Surrogate-model predictions

When substitutional O on the Zn site adjacent to substitutional F on the O site in wurtzite ZnO is calculated with ML-HSE06 (remark: shallow levels aren't counted), the transition level below conduction band (+3/+2) is 2.21 eV.
When an interstitial N atom paired with a single K atom replacing Ga at nearest-neighbour distance in wurtzite GaN (P63mc) is calculated with ML-HSE06 (remark: shallow levels aren't counted), the charge transition level (-1/-2) below the conduction band minimum is 0.02 eV.